# Estimates from a network trained on simulations for real and hypothetical materials (not calculations)

ML-r2SCAN gives Cr6AlSn (R-3, rhombohedral) an interband ε2 (1 eV) of 23.6.
ML-r2SCAN predicts that La2Pd4GeMn (P-3m1, trigonal) has an interband ε2 (1 eV) of 25.2.